# Properties predicted by machine learning

formula; theory; remark; result
amorphous Ti55Si40La5 oxide; ML-DFT-r2SCAN; a learned potential made the glass; energy of formation -2.98 eV atom⁻¹
amorphous Hf78Zr18P4 oxide; ML-r²SCAN with HSE06's shift; "a learned potential made the glass; this method failed a lab check"; estimated band gap energy by the Tauc method 5.35 eV